Surrogate-model predictions

estimated HSE06 predicts that interstitial Fe next to interstitial Ni in 4H-SiC has an association energy for Fe_i(0) + Ni_i(0) → Fe_i–Ni_i(0) of 0.62 eV.
ML-predicted HSE06 predicts that an oxygen atom at an interstitial site beside phosphorus at a gallium site in β-Ga2O3 (space group C2/m) has an equilibrium binding energy at mid-gap of 0.29 eV.
ML-predicted HSE06 predicts that the nearest-neighbour configuration of one Ti atom in place of a host C atom and an interstitial H atom in diamond has a binding energy (positive if they attract) (Ti_C(0) + H_i(-1) → Ti_C–H_i(-1)) of 0.8 eV.
ML-estimated HSE06 predicts that the nearest-neighbour pair of substitutional La on the Ca site and the Zn-on-Ca substitution in fluorite CaF2 has a binding energy (positive if they attract) (La_Ca(+1) + Zn_Ca(-2) → La_Ca–Zn_Ca(-1)) of 1.19 eV.
ML-estimated HSE06 predicts that substitutional As on the Al site and the Ti_Al substitutional defect side by side in α-Al2O3 has a fixed-charge binding energy for As_Al(+2) + Ti_Al(+1) → As_Al–Ti_Al(+3) of -0.76 eV.
surrogate HSE06 predicts that the 1NN complex of one K atom in place of a host Al atom with Fe at an interstitial site in rhombohedral LaAlO3 (space group R-3c) has a complex binding energy, K_Al(-2) + Fe_i(0) → K_Al–Fe_i(-2) of 0.36 eV.
ML-predicted HSE06 gives one Na atom in an interstitial position and the Te_O substitutional defect side by side in rutile TiO2 a pair binding energy for a Fermi level at the host's own trapped hole's level of -0.09 eV.
surrogate HSE06 gives a complex of Ag replacing a Zn atom and Br in place of one O atom in wurtzite ZnO (space group P63mc) a pair binding energy for a Fermi level at mid-gap of 0.81 eV.
ML-HSE06 predicts that a N interstitial beside a Cr interstitial in monoclinic ZrO2 has a fixed-charge binding energy for Cr_i(+3) + N_i(+2) → Cr_i–N_i(+5) of -0.79 eV.
ML-HSE06 gives the S_As-Ti_Ga complex in CuAu-I ordered InGaAs2 (space group P-4m2) (an ordered alloy) an association energy for S_As(+1) + Ti_Ga(+1) + 2 e⁻ → S_As–Ti_Ga(0) of -0.11 eV.
ML-predicted HSE06 predicts that a complex of a single Li interstitial and one Ta atom in place of a host Hf atom at nearest-neighbour separation in m-HfO2 has a complex binding energy for total charge +2 of -0.13 eV.
ML-estimated HSE06 predicts that Be on Ga's site next to interstitial H in crystalline InGaZnO4, with Ga and Zn ordered in rows has a binding energy (positive if they attract) (between neutral defects) of 3.16 eV.